CGeN4Zn2 (P63/mmc), at 300 K by ML-DFT (r2SCAN) => lattice contribution to thermal conductivity in the isotopically pure limit 10 W m⁻¹ K⁻¹
Sc3RuC4/GaAs(110) Schottky contact by ML-DFT (r2SCAN) => interfacial energy -0.2 J m-2
CrGeMn2 (F-43m), (110) slab by ML-DFT (r2SCAN) => ΔE_H* (r2SCAN) -0.7 eV
glassy boron yttrium oxide (Y/(B+Y) = 0.09) by ML-DFT (r2SCAN) (remark: a learned potential made the glass) => estimated bandgap with tail states 4.7 eV
As3Cu6In3S7Se2 (P1) by ML-HSEsol (remark: without LO-TO splitting) => highest optical phonon frequency at Γ 353 cm^-1
amorphous Zr76La24 oxynitride with 39% N by ML-r2SCAN+rVV10 (remark: a learned potential made the glass) => elastic modulus 122 GPa
C19H16FN3O (P-1) by ML-DFT (r2SCAN) => r2SCAN electronic dielectric constant 3.0
two-layer Ta2Pt3Te5 by ML-r2SCAN+rVV10 (remark: this method failed a lab check) => work of adhesion (W_ad) 0.37 J m-2
BMgNb (Pnma), B(i) migration, path: the easiest by ML-r2SCAN on a learned potential's paths => migration barrier E_m 1.2 eV
PbSnO3/K0.5Na0.5Ta0.25Nb0.75O3 on KNbO3(001) by an ML model of a dielectric-dependent hybrid + spin-orbit coupling (remark: this method failed a lab check) => conduction band discontinuity ΔE_c (positive if higher in K0.5Na0.5Ta0.25Nb0.75O3) -0.5 eV
C6H4B2N2SeF6 (C2/c) by ML-r2SCAN+rVV10 => incompressibility 15 GPa
I4Sb (Fd-3m), (211) slab by ML-r2SCAN+rVV10 => WF 5.7 eV
amorphous ZrO2/PtY interface by ML-DFT (r2SCAN) (remark: a learned potential made the glass) => work of separation W_sep without relaxation 3.1 J m-2
Y(0001)/1L GaS by ML-r2SCAN+rVV10 with HSE06 band edges (remark: this method failed a lab check) => Φ_Bn 1.6 eV
MnO3Zn (Cm) by ML-DFT (r2SCAN) => m_h* 3 m_0
Si/Si0.78125Ge0.21875 interface on a (001) Si0.5Ge0.5 substrate by ML-HSE06 + spin-orbit coupling (remark: this method failed a lab check) => conduction band discontinuity ΔE_c (positive if higher in Si0.78125Ge0.21875) 0.2 eV